Machine-learning estimates, not calculations

Q: What does ML-HSE06 give for Y occupying one Hf site and the Hf vacancy side by side in monoclinic HfO2 (remark: shallow levels aren't counted)?
A: The ε(-3/-5) − E_V is 2.42 eV.